Output of a DFT surrogate for real and hypothetical materials (not simulated directly):

Calculations on a Sb antisite on the Ga site in tetragonal Ga2SbAs in I-42d with ML-r2SCAN+rVV10 with HSE06 band edges (remark: further charges may be stable) yield a (+1/0) charge transition level above the VBM of 0.77 eV.
Calculations on Dy substituting for Cd in rhombohedral CdInPSe in R3m with ML-r2SCAN+rVV10 with HSE06 band edges (remark: further charges may be stable; 4f levels left out) yield a (+1/0) charge transition level above the VBM of 1.36 eV.